Learned estimates of DFT results for possibly hypothetical materials.

When Hf₁₁Rh₄Al₉ (No. 65) is calculated with ML-r2SCAN, the cohesive energy Ec including the spin-orbit interaction is 5.6 eV/atom.
We ran ML-r2SCAN on In12Pd3Pt3Au16 (I4/mmm) and found that its cohesive energy Ec including the spin-orbit interaction is 3.6 eV/atom.
We ran ML-r2SCAN+rVV10 on KTl₂ReBr₈ (No. 2) and found that its cohesive energy Ec including the spin-orbit interaction is 2.7 eV/atom.
When BaBiCuSe₃ (No. 11) is calculated with ML-r2SCAN+rVV10, the cohesive energy Ec including the spin-orbit interaction is 3.7 eV/atom.